NV<sub>6</sub>Ge in #200, (201) slab | ML-r2SCAN | work function φ: 4.19 eV
film of rhombohedral GeSb<sub>2</sub>Te<sub>4</sub> (0001) on tetragonal BaCu<sub>2</sub>O<sub>2</sub> (100) | ML-r2SCAN+rVV10 with HSE06 band edges | barrier height for holes going from the film to the substrate: 0.56 eV